amorphous Ni67W10B23 / ML-r2SCAN meta-GGA (remark: a learned potential made the glass) / mass per unit volume: 10.1 g/cc
non-crystalline Si₁₀S₆₅Se₂₅ / ML-r²SCAN+rVV10 (remark: a learned potential made the glass) / mass per unit volume: 2.5 g/cc